# Predictions of a model fitted to DFT for real and hypothetical materials (not simulated directly)

| Crystal | Symmetry | Functional | Remark | Result |
|---|---|---|---|---|
| Sc2SnAs | C2/c, monoclinic | ML-r2SCAN+rVV10 | - | bulk elastic modulus 79 GPa |
| Sr2PdHg3Ga4 | P21 | ML-r2SCAN | - | Drude plasma frequency 4.43 eV |
| monolayer BiOCl on Tl(0001) | - | ML-r2SCAN+rVV10 with HSE06 band edges | this method failed a lab check | electron injection barrier -0.42 eV |
| CuPd2Te2 (100) | C2, monoclinic | ML-r2SCAN+rVV10 | - | work function φ 4.91 eV |
| tetragonal Mo2N(100)/cubic InP(100) | - | ML-r2SCAN+rVV10 | this method failed a lab check | W_sep 2.45 J m-2 |
| U3GeBr10O8 | R3m, rhombohedral | ML-r2SCAN+rVV10 | - | modulus of rigidity (G) 8.3 GPa |
| Ba3O(O2)2 | I4/mmm, tetragonal | ML-r2SCAN+U and HSE06 | - | total (electronic + ionic) dielectric constant 24.7 |
| CuScS2 (10-14) | P3m1, trigonal | an ML model of the study of adsorption in HSE06 (starting from r2SCAN's structures) | - | HSE06 adsorption energy of CO -0.58 eV |